Calculated results with some random noise added

Formula; Symmetry; System; Functional; Remark; Result
wurtzite AlN; -; complex of hafnium substituting for aluminum and hafnium substituting for aluminum; approximate HSE06; -; charge-conserving binding energy for Hf_Al(+1) + Hf_Al(+1) → Hf_Al–Hf_Al(+2) -0.36 eV
monoclinic HfO2; P21/c; carbon in place of one oxygen atom next to lutetium replacing a hafnium atom; approximate HSE06; -; association energy for C_O(-2) + Lu_Hf(-1) → C_O–Lu_Hf(-3) -1.23 eV
zinc-blende GaAs; F-43m; Zn replacing a Ga atom beside a N atom occupying an As site; approximate HSE06; -; binding energy (attraction positive) for N_As(0) + Zn_Ga(-1) → N_As–Zn_Ga(-1) 0.36 eV
Hf0.5Zr0.5O2 in hafnia's polar orthorhombic form, with Hf and Zr in alternate (001) planes; -; Ta at a site normally held by Hf directly beside one Ga atom in place of a host Hf atom; approximate HSE06; -; binding energy (positive if they attract) (Ga_Hf(0) + Ta_Hf(+1) → Ga_Hf–Ta_Hf(+1)) 0.13 eV
β-Ga2O3; C2/m; complex of substitutional carbon on the oxygen sublattice and an indium atom occupying a gallium site; approximate HSE06; -; binding energy (Fermi level at mid-gap) -0.49 eV
4H-SiC; -; nearest-neighbor pair of germanium at a silicon site and substitutional boron on the carbon sublattice; approximate HSE06; -; binding energy with pair and constituents neutral 0 eV
rhombohedral perovskite LaAlO3; -; nearest-neighbour configuration of an extra H atom between lattice sites and the Mg_Al substitutional defect; approximate HSE06; -; binding energy of the pair in charge state 0 0.9 eV
rutile TiO2; -; H interstitial beside Ga replacing a Ti atom; approximate HSE06; sensitive to the host's soft mode; binding energy (positive if they attract) (between neutral defects) 3.15 eV
wurtzite BeO; -; single Be vacancy paired with B substituting for Be at nearest-neighbour distance; approximate HSE06; -; defect-pair binding energy for B_Be(+1) + v_Be(-1) → B_Be–v_Be(0) 1.5 eV
diamond; -; As_C-C_i pair; approximate HSE06; -; complex binding energy for total charge +2 0.34 eV
wurtzite GaN; P63mc; extra H atom between lattice sites immediately neighbouring the Li-on-Ga substitution; approximate HSE06; -; binding energy associated with Li_Ga(0) + H_i(+1) → Li_Ga–H_i(+1) 1.22 eV
wurtzite ZnO; P63mc; single Sn atom replacing Zn and Li at a site normally held by Zn on neighbouring sites; approximate HSE06; Li_Zn probably holds its hole too weakly here; fixed-charge binding energy for Li_Zn(-1) + Sn_Zn(+2) → Li_Zn–Sn_Zn(+1) 1.31 eV